Learned estimates of DFT results for materials that may not exist (not calculations)

Na$_2$HgSnSe$_2$S$_2$ (Fmm2, orthorhombic) / ML-r2SCAN+rVV10 and r2SCAN / largest longitudinal piezoelectric voltage constant 172 mV m/N
ZnGaSbSe (Cmc21) / ML-r2SCAN+rVV10 and r2SCAN / largest longitudinal piezoelectric voltage constant 18 mV m/N
AgMn2GaTe4 (I-42m) / ML-r2SCAN+rVV10 and PBEsol+U / largest longitudinal piezoelectric voltage constant 18 mV m/N
Li$_3$TaTe$_4$ (P$\bar{4}$3m, cubic) / ML-r2SCAN+rVV10 and r2SCAN / largest longitudinal piezoelectric voltage constant 144 mV m/N
La$_4$Ag$_4$Te$_3$SeS$_4$ (P2$_1$, monoclinic) / ML-DFT-r2SCAN / largest longitudinal piezoelectric voltage constant 21 mV m/N
Cu$_2$Ga$_2$Se$_3$S (C2, monoclinic) / ML-DFT-r2SCAN / largest longitudinal piezoelectric voltage constant 6 mV m/N
Ta4V3InAg9Se20 (P-43m) / ML-r2SCAN+rVV10 and r2SCAN / largest longitudinal piezoelectric voltage constant 68 mV m/N
BaBF$_5$ (P2$_1$, monoclinic) / ML-DFT-r2SCAN / largest longitudinal piezoelectric voltage constant 183 mV m/N
PSeF (Cc, monoclinic) / ML-r2SCAN+rVV10 and r2SCAN / largest longitudinal piezoelectric voltage constant 272 mV m/N
Al$_5$Sb$_3$Se$_3$ (Pmm2, orthorhombic) / ML-r2SCAN+rVV10 and r2SCAN / largest longitudinal piezoelectric voltage constant 45 mV m/N
Sr$_2$ZnSnSe$_5$ (Cmc2$_1$, orthorhombic) / ML-DFT-r2SCAN / largest longitudinal piezoelectric voltage constant 83 mV m/N
Hg$_4$BeTe$_5$ (P$\bar{4}$n2, tetragonal) / ML-r2SCAN+rVV10 and r2SCAN / largest longitudinal piezoelectric voltage constant 17 mV m/N